formula, symmetry, case, theory, remark, result
BaAg2Ga2, P4/nmm, (001) surface, ML-r²SCAN, -, work function 1.95 eV
cubic BaSb2Li4, Fd-3m, "H in an interstitial position, in the growth environment that most promotes this defect", ML-r²SCAN with HSE06 band edges, further charges may be stable, formation energy with Fermi level in mid gap 1.24 eV
Zr2TlSe3 bilayer, -, -, ML-r²SCAN+rVV10, this method failed a lab check, work of separation 0.379 J/m²
orthorhombic Bi12CrO20, I222, -, ML-r²SCAN+U and HSE06, -, static permittivity 45.9
cubic As2Mg9Te6(100) surface, I2_13, -, ML-r²SCAN+rVV10, -, ionization potential 5.38 eV
tetragonal Sn (elemental tin), I4_1/amd, dilute Sr solute, ML-r²SCAN, -, heat of solution from its element -1.18 eV
lead (100)/cadmium telluride (110), -, -, ML-r²SCAN+rVV10 with HSE06 band edges, this method failed a lab check, electron barrier 0.39 eV
Rb4ReLa3, Cc, -, ML-HSE, -, predicted band gap 0.00 eV
iridium (111)/rutile-type zinc fluoride (100) stack, -, -, ML-r²SCAN+rVV10, this method failed a lab check, work of separation 0.68 J/m²
nickel (001)/rock salt-type potassium chloride (001) stack, -, -, ML-r²SCAN+rVV10 with HSE06 band edges, -, electron barrier 2.34 eV
ZnO, F-43m, Al on Zn's site, ML-r²SCAN with HSE06 band edges, further charges may be stable, transition level above valence band (+1/0) 2.36 eV
Fe6GeSi, P4/mmm, (102) surface, ML-r²SCAN, -, surface energy 2.06 J/m²
lanthanum lutetium oxide/lead titanate heterostructure (substrate: LaGaO3(001)), -, -, an ML model of a dielectric-dependent hybrid + spin-orbit coupling, this method failed a lab check, hole barrier from the first layer into the second -0.61 eV
amorphous Lu51Zr49 oxynitride with 42% N, -, -, ML-r²SCAN+rVV10, a learned potential made the glass, density 7.54 g/cm³
cadmium (0001)/orthorhombic perovskite-type yttrium orthoaluminate (001) stack, -, -, ML-r²SCAN+rVV10, this method failed a lab check, work of separation 0.68 J/m²
Ni4B3 on c-BN(001), -, -, ML-r²SCAN, -, interface energy 4.02 J/m²
amorphous Fe67B22Si11, -, -, ML-r²SCAN, a learned potential made the glass, formation energy -0.04 eV/atom
monoclinic AgGe2Br5, C2/m, -, ML-r²SCAN+rVV10, -, predicted band gap 1.88 eV
tetragonal Mg30AlNO32, P4/mmm, -, ML-r²SCAN+U, -, predicted band gap 2.32 eV
tetragonal Fe3Co2Mg(102) surface, P4/mmm, -, ML-r²SCAN, -, work function 4.21 eV
tetragonal Mg8Sb2Te2PN(101) surface, P4/nmm, -, ML-RPBE, -, adsorption energy of H by RPBE 0.03 eV
InxGa1−xP (x = 0.25)/AlxGa1−xP (x = 0.375) heterostructure (substrate: GaAs(001)), -, -, ML-HSE06 + spin-orbit coupling, this method failed a lab check, hole barrier from the first layer into the second 0.12 eV
lanthanum scandate/BaZrxSn1−xO3 (x = 0.5) heterostructure (substrate: PbSnO3(001)), -, -, an ML model of a dielectric-dependent hybrid + spin-orbit coupling, this method failed a lab check, electron barrier from the first layer into the second 0.09 eV
monoclinic Sm4Te3S4, C2/m, -, ML-r²SCAN+rVV10, 4f levels left out, predicted band gap 1.75 eV